All results below come from a machine-learned surrogate that estimates what the named method would give; none is a calculation or measurement. Some random noise has been added.

Density functional theory with ML-r2SCAN puts the bulk-to-interface transfer energy (dopant energy at the best interface site minus that in the semiconductor) for substitutional Al sitting between the Tl film and the Si(001) surface (remark: an idealized interface) at -1.07 eV.
The table lists the ML-r2SCAN segregation energy (dopant energy at the best interface site minus that inside the semiconductor) for interstitial Al at the Ge(111) face beneath a layer of Ca5Si3 (remark: an idealized interface) as -2.1 eV.
We consider the CaSi/Si(110) interface with substitutional Zn (remark: an idealized interface), for which the ML-r2SCAN solute segregation energy (energy with the dopant at its preferred interface site less that with it in the semiconductor) is about -1.10 eV.
For the Co-on-B substitution and Mg substituting for B on neighbouring sites in bulk hexagonal BN, the ML-HSE06 binding energy (separated minus paired, all defects neutral) is about 1.0 eV.
ML-r2SCAN predicts the best-site segregation energy (interface minus semiconductor interior) for the Al-on-Si substitution in the interfacial region of TiAl3 (D022)/Si(001) (remark: an idealized interface) to be about -1.3 eV.
Going by ML-HSE06, the binding energy (energy released when two neutral defects form a neutral pair) for Hf substituting for C with substitutional B as its nearest neighbour in C (Fd-3m) should be 2.0 eV.
Here the pair stabilization energy (energy saved by combining two neutral defects into a neutral complex) for the nearest-neighbour configuration of a single Sc interstitial and interstitial Cu in SiGe, ordered as zinc blende (the real alloy is random) is given by ML-HSE06 as 1.1 eV.
ML-HSE06 predicts the pair dissociation energy (energy needed to split the neutral pair into isolated neutral defects) for Si occupying one O site paired with substitutional H on the O site at nearest-neighbour distance in bixbyite In2O3 to be -0.2 eV.
Going by ML-HSE06, the binding energy (separated minus paired, all defects neutral) for tetragonal SrTiO3 with a single Si atom replacing O sitting right next to the As_O substitutional defect should be 2.2 eV.
The ML-r2SCAN data give the interfacial work of separation for the Cu(111)/B-ended aluminium diboride-type NbB2(0001) stack with 9.3 atoms/nm² of N between the layers (remark: not checked against measurements) as 0.88 J/m².
Note on the vacancy-dopant cluster CN2V in Si (Fd-3m): total binding energy (energy released on assembling the neutral cluster from isolated neutral defects) with ML-HSE06 is 5.34 eV.
For a single Pt atom replacing Ge as a nearest neighbour of the O_Si substitutional defect in SiGe (F-43m) (remark: all defects neutral), the defect-defect binding energy expected from ML-HSE06 is 1.6 eV.
